Compound	Method	Remark	Work of separation [J/m²]
BiOI(001) covered by Mo2N(001)	ML-r²SCAN+rVV10	this method failed a lab check	0.81
InP(110) covered by CaO(100)	ML-r²SCAN+rVV10	this method failed a lab check	0.50
PtO2(110) covered by Ag2O3(010)	ML-r²SCAN+rVV10	this method failed a lab check	2.28
Te2O5(001) covered by CaMg2Bi2(0001)	ML-r²SCAN+rVV10	this method failed a lab check	1.41